Neural-network predictions for known or invented materials:

Calculations on Na₃Ce₃Al₄Se₉S₃ (R3m) with ML-r2SCAN+rVV10 yield a m_e* of 8.3 m_e. Calculations on PdPtSb (Pnma) with ML-r2SCAN yield an E_form of -0.38 eV atom⁻¹. Calculations on melt-quenched amorphous Si₆₀Sb₁₄Te₂₆ with ML-r2SCAN+rVV10 (remark: a learned potential made the glass) yield an energy of formation ΔE_f of 0.13 eV atom⁻¹. With ML-r2SCAN, we obtain for crystalline NbTaN₂ in contact with a-HfO₂ (remark: a learned potential made the glass; this method failed a lab check) an eWF of 4.49 eV. Calculations on Mo in Rh at 850 K with ML-r2SCAN yield a segregation free energy at grain boundaries (ΔF_seg) of -0.16 eV. With ML-r2SCAN+rVV10, we obtain for single-layer MoSe₂/W(100) an unrelaxed work of separation W_sep of 2.07 J m-2. With ML-HSE06, we obtain for As on O's site in MnZrO4 (P2/c) (remark: further charges may be stable) a (0/-1) thermodynamic transition level above the valence band edge of 2.46 eV. With ML-r2SCAN, we obtain for HfNb3BiS (P4mm) a plasma energy of 3.29 eV.